Formula & Symmetry & System & Method & Ionization potential [eV] \\
\hline
NaAgXeO$_{2}$ & P$\bar{1}$, no. 2 & (103) facet, from the bulk band edges & ML-DFT (r2SCAN) & 4.8 \\
BiInS$_{3}$ & Pnma, no. 62 & (210) facet, from the bulk band edges & ML-hybrid DFT (HSE06) & 6.6 \\
Ti$_{3}$Mn$_{10}$Sb$_{4}$O$_{36}$ & R$\bar{3}$m, no. 166 & (0001) facet, from the bulk band edges & ML-r2SCAN+U & 8.6 \\
PbInSeI & Pmmn, no. 59 & (001) facet, from the bulk band edges & ML-hybrid DFT (HSE06) & 4.9 \\
TlScSiSeS$_{3}$ & P2$_{1}$2$_{1}$2$_{1}$, no. 19 & (001) facet, from the bulk band edges & ML-hybrid DFT (HSE06) & 5.9 \\
Bi$_{2}$V$_{4}$O$_{13}$ & Cmc2$_{1}$, no. 36 & (130) facet, from the bulk band edges & ML-hybrid DFT (HSE06) & 8.4 \\
SrAgAsS$_{3}$ & Pmn2$_{1}$, no. 31 & (110) facet, from the bulk band edges & ML-hybrid DFT (HSE06) & 5.9 \\
TeSO & P2$_{1}$/m, no. 11 & (001) facet, from the bulk band edges & ML-hybrid DFT (HSE06) & 6.4 \\
Mg$_{2}$OSe & I$\bar{4}$2d, no. 122 & (101) facet, from the bulk band edges & ML-DFT (r2SCAN) & 6.0 \\
AuRh(SO$_{4}$)$_{2}$ & C2/m, no. 12 & (10$\bar{1}$) facet, from the bulk band edges & ML-hybrid DFT (HSE06) & 7.7 \\
Rb$_{3}$Li$_{3}$Ti$_{4}$O$_{12}$ & Pbcn, no. 60 & (110) facet, from the bulk band edges & ML-DFT (r2SCAN) & 5.5 \\
NiCoV2O7 & Cc & (010) surface, from the bulk band edges & ML-DFT (r2SCAN) & 7.0 \\
Cs$_{3}$TaTe$_{4}$ & P$\bar{4}$3m, no. 215 & (100) facet, from the bulk band edges & ML-r2SCAN+rVV10 & 4.2 \\
SrRu$_{2}$O$_{6}$ & P$\bar{3}$1m, no. 162 & (11$\bar{2}$0) facet, from the bulk band edges & ML-DFT (r2SCAN) & 6.0 \\
Sr$_{3}$Bi$_{2}$O$_{5}$Br$_{2}$ & P$\bar{1}$, no. 2 & (201) facet, from the bulk band edges & ML-hybrid DFT (HSE06) & 5.9 \\
CdNH & P6/m, no. 175 & (11$\bar{2}$0) facet, from the bulk band edges & ML-DFT (r2SCAN) & 4.6 \\
BeZnSe$_{2}$ & I$\bar{4}$2d, no. 122 & (110) facet, from the bulk band edges & ML-hybrid DFT (HSE06) & 6.3 \\
Sr$_{6}$Fe(CN$_{2}$)$_{2}$N$_{3}$ & P2$_{1}$2$_{1}$2, no. 18 & (011) facet, from the bulk band edges & ML-hybrid DFT (HSE06) & 2.7 \\
Cs$_{2}$RbF$_{6}$ & Pbca, no. 61 & (010) facet, from the bulk band edges & ML-hybrid DFT (HSE06) & 8.0 \\
GaNbO$_{4}$ (gallium niobate) & Cmcm, no. 63 & (001) facet, from the bulk band edges & ML-DFT (r2SCAN) & 7.2 \\
BeSi$_{4}$S$_{9}$ & P4$_{2}$/mnm, no. 136 & (111) facet, from the bulk band edges & ML-DFT (r2SCAN) & 6.5 \\
Rb$_{2}$NpO$_{2}$Cl$_{4}$ & C2/m, no. 12 & (112) facet, from the bulk band edges & ML-hybrid DFT (HSE06) & 7.7 \\
Ba$_{6}$LaAl$_{4}$BiO$_{15}$ & Cc, no. 9 & (100) facet, from the bulk band edges & ML-DFT (r2SCAN) & 4.6 \\
C$_{2}$H$_{8}$F$_{2}$CuN$_{4}$ & C2/c, no. 15 & (11$\bar{1}$) facet, from the bulk band edges & ML-r2SCAN+rVV10 & 5.7 \\